Estimated by a model fitted to DFT

{"formula": "Ba2ZnN2(001) grown on CoO(100)", "xc": "surrogate r2SCAN+rVV10", "ideal work of separation [J m-2]": 1.06}
{"formula": "Ta(100) grown on LiC(101)", "xc": "surrogate r2SCAN+rVV10", "remark": "this method failed a lab check: work of separation", "ideal work of separation [J m-2]": 2.58}
{"formula": "Rh(001) on top of TiB(101)", "xc": "surrogate r2SCAN+rVV10", "remark": "this method has passed no lab check, and failed one on pairs that react", "ideal work of separation [J m-2]": 5.33}
{"formula": "PtSn2(110) grown on Ag(111)", "xc": "surrogate r2SCAN+rVV10", "ideal work of separation [J m-2]": 1.57}
{"formula": "Cu2GeTe3(010) grown on RbPrSe2(0001)", "xc": "surrogate r2SCAN+rVV10", "remark": "this method failed a lab check: work of separation", "ideal work of separation [J m-2]": 0.36}
{"formula": "Mo3Ga(100) grown on Mo2C(111)", "xc": "surrogate r2SCAN+rVV10", "ideal work of separation [J m-2]": 4.87}
{"formula": "Nb3B2(111) grown on AlB2(10-11)", "xc": "surrogate r2SCAN+rVV10", "ideal work of separation [J m-2]": 4.1}
{"formula": "Cmcm NiB(110) on Fm-3m Co2FeAl(110)", "xc": "surrogate r2SCAN+rVV10", "ideal work of separation [J m-2]": 3.9}